Estimated by a model fitted to DFT

P6/mmm ThIr5(0001) on Fm-3m HfB12(111) by ML-r2SCAN+rVV10 → work of separation 6.36 J/m²